Surrogate-model predictions

Compound; Method; Remark; Interfacial work of separation [J/m²]
TiSi2(021) (Cmcm)/RbTmS2(10-14); estimated r²SCAN+rVV10; this method failed a lab check: work of separation; 0.74
Mg(0001)/FeNi3(111); estimated r²SCAN+rVV10; -; 2.73
Cmc21 Mg2PN3(100) on P-3m1 Mg3Sb2(10-11); estimated r²SCAN+rVV10; -; 0.98
RuO2(100)/CsN3(112); estimated r²SCAN+rVV10; this method failed a lab check: work of separation; 0.98
La(111) on HfSi(111) (FeB structure); estimated r²SCAN+rVV10; this method has passed no lab check, and failed one on pairs that react; 2.52
Fm-3m Al(111) on P-1 Ca2V2O7(101); estimated r²SCAN+rVV10; this method failed a lab check: work of separation; 0.64
Ti3Al(10-10)/PdSi(011); estimated r²SCAN+rVV10; -; 3.43
P63/mmc Nb2GaC(0001) on I41/a CaWO4(001); estimated r²SCAN+rVV10; this method failed a lab check: work of separation; 2.21
Cu15Si4(110)/MoP(0001); estimated r²SCAN+rVV10; -; 4.17
Ce(001) bonded to BaWO4(001); estimated r²SCAN+rVV10; this method failed a lab check: a work of adhesion's change between two substrates; 1.03
Sc3InN(110)/AgAlO2(10-10); estimated r²SCAN+rVV10; this method failed a lab check: work of separation; 2.73
F-43m InSb(111)A on P-3m1 CaI2(0001); estimated r²SCAN+rVV10; -; 0.22